Rh(001) on Li2O(111) (antifluorite structure) by ML-r2SCAN+rVV10 with HSE06 band edges → n-SBH 4.4 eV